Estimates, from a fitted model

For each compound: ML-estimated band gap E_g [eV]; ML-estimated highest zone-centre phonon frequency [wavenumbers]; ML-estimated bulk modulus [GPa]
RbLa<sub>3</sub>SiO<sub>7</sub> | 5.54 929 99
AgBa0.2Mg0.8AsS3 | 2.21 398 36.6
FeCr<sub>0.08</sub>V<sub>0.92</sub>O<sub>4</sub> (I4<sub>1</sub>/amd, #141) | 1.79 929 115
Tl1.6Rb0.4TiBr6 (Fm-3m) | 1.77 279 15.1
GaP<sub>0.97</sub>As<sub>0.03</sub> (F-43m, #216) | 2.23 377 86
K<sub>3</sub>LaAg<sub>10</sub>SnS<sub>10</sub> | 1.85 324 41.2
Cl<sub>4</sub>InK | 4.79 310 12.7
NaSmS1.2Se0.8 | 3.13 244 43.9
Na0.96Br0.04CeS3 | 2.08 395 41.5
Al<sub>0.96</sub>In<sub>0.04</sub>F<sub>3</sub> | 10.68 697 36.0
HfSSe | 1.51 307 37.4
RbHgPS4 (Pnma) | 2.96 576 20.1
BeSc<sub>2</sub>Se<sub>4</sub> | 1.48 453 69
NiIn<sub>2</sub>Te<sub>4</sub> | 0.61 212 28.8
C<sub>0.25</sub>N<sub>29.75</sub>H<sub>18</sub> | 4.07 3900 10.6
Yb<sub>0.6</sub>Co<sub>0.4</sub>TaO<sub>4</sub> | 3.52 875 171
Ga<sub>4</sub>Fe<sub>2</sub>SbN<sub>7</sub> | 1.77 772 159
AgRbSe<sub>3</sub>Zr | 1.16 225 34.2
Er0.8Gd0.2FeO3 | 2.04 672 185
Te<sub>0.75</sub>Pd<sub>0.25</sub>Se | 0.81 228 31.7
C<sub>13.58</sub>S<sub>0.42</sub>H<sub>10</sub> | 2.51 3323 10.2
LiGa0.8Al0.2S2 (Pna21) | 4.06 461 49.5
Na<sub>0.98</sub>Li<sub>0.02</sub>Cl | 8.38 185 25.2
Zn<sub>0.75</sub>Be<sub>2.25</sub>P<sub>2</sub> | 1.50 584 88